Q: What does ML-r2SCAN+rVV10 give for GaHg₂H₂₀C₁₉IO₆ [No. 180] (at 300 K)?
A: The isotopically pure lattice thermal conductivity is 1.16 W/(m K).

Q: What does ML-r2SCAN+rVV10 give for MnBe₂In₂Au₂Cl₁₀ [No. 2]?
A: The mean electron effective mass is 1.70 electron masses.

Task: estimate the ML-r2SCAN+rVV10 result for PtTe₂(0001) [P3̄m1]/MnAs(101̄0) [P6₃/mmc] (remark: this method failed a lab check).
Answer: work of separation 0.53 J/m²

Q: What does ML-r2SCAN+rVV10 give for NiSb₅ [No. 65]?
A: The formation energy is 0.07 eV per atom.

Task: estimate the ML model of the study of adsorption in HSE06 (starting from r2SCAN+rVV10's structures) result for the (10-11) surface of TiFe5 [P-3m1].
Answer: adsorption energy of S by HSE06 -2.89 eV

Q: What does ML-HSE06 give for the point defect N_O in CeO₂ (cerium(IV) oxide) [No. 225] (remark: further charges may be stable)?
A: The transition level above valence band (0/-1) is 1.83 eV.

Task: estimate the ML-r2SCAN result for the crystalline Ir₃Ni/amorphous ZrO₂ interface (remark: a learned potential made the glass).
Answer: unrelaxed work of separation 1.50 J/m²

Q: What does ML-r2SCAN give for Ca₂Co₃O₅ [No. 65] (at 300 K)?
A: The isotopically pure lattice thermal conductivity is 5.9 W/(m K).

Q: What does ML-r2SCAN give for the Ti₃Bi/amorphous HfO₂ interface (remark: a learned potential made the glass; this method failed a lab check)?
A: The effective work function is 3.53 eV.

Task: estimate the ML-r2SCAN+rVV10 result for C2/m TaSb2(001) on Fm-3m BaTe(100) (remark: this method failed a lab check).
Answer: work of separation 0.90 J/m²

Q: What does ML-r2SCAN+rVV10 give for Er3AsSeS [Imm2]?
A: The formation energy is -2.07 eV per atom.

Task: estimate the ML-r2SCAN with HSE06's shift result for amorphous Si–B–Zn–Al–O (21.2 at.% Si, 8.4 at.% B, 3.6 at.% Zn, 3.3 at.% Al and 63.5 at.% O) (remark: a learned potential made the glass; this method failed a lab check).
Answer: estimated Tauc gap 6.08 eV

Q: What does ML-r2SCAN give for SbIn5S8 [Pnnm]?
A: The bulk modulus is 40.4 GPa.

Q: What does ML-r2SCAN+rVV10 give for Re(0001)/FeSi-structured CoSi(110) (remark: this method failed a lab check)?
A: The work of separation is 4.19 J/m².

Task: estimate the ML-PBEsol result for the (103) surface of SrTa2Cu2 [I4/mmm].
Answer: surface energy 1.36 J/m²

Q: What does ML-r2SCAN give for Hf₃Cu₂B₂ [No. 65]?
A: The resistivity at 300 K is 33.3 μΩ cm.